Machine-learning estimates, not calculations

According to ML-estimated DFT-HSE06, P on C's site next to interstitial Li in C in Fd-3m (remark: shallow levels aren't counted) has a transition level (2+/0) above Ev of 2.85 eV.